Surrogate-model predictions

MnIr(112) on top of YCu5(10-10); ML-predicted r2SCAN+rVV10; work of interfacial separation 3.41 J m-2
BaAg2(011) on top of Zn(0001); ML-predicted r2SCAN+rVV10; work of interfacial separation 1.25 J m-2